Estimates for ideal, clean interfaces

Fm-3m ScN(100) on I-42m Cu2CdGeTe4(001) by ML-r2SCAN+rVV10 => ideal work of separation (W_sep) 0.94 J/m2
I-43d Y2C3(100)/Fm-3m GeTe(100) by ML-r2SCAN+rVV10 (remark: this method failed a lab check: work of separation) => ideal work of separation (W_sep) 1.58 J/m2
Fm-3m AcH2(110) on P63/mmc Ti3Al(0001) by ML-r2SCAN+rVV10 => ideal work of separation (W_sep) 1.72 J/m2
P6/mmm YSi2(10-10)/Fm-3m NaBr(110) by ML-r2SCAN+rVV10 (remark: this method failed a lab check: work of separation) => ideal work of separation (W_sep) 0.36 J/m2
Imm2 Cu2GeTe3(010) on Fm-3m Co2MnSi(111) by ML-r2SCAN+rVV10 => ideal work of separation (W_sep) 2.35 J/m2
P4/mbm KAlF4(102) on P63/mmc LiNbO2(0001) by ML-r2SCAN+rVV10 => ideal work of separation (W_sep) 0.65 J/m2
Pnma ZrGe(001)/Pm-3m FeNi3(100) by ML-r2SCAN+rVV10 => ideal work of separation (W_sep) 3.31 J/m2
Fm-3m Rb2PtCl6(100)/Fm-3m CaO(100) by ML-r2SCAN+rVV10 => ideal work of separation (W_sep) 0.25 J/m2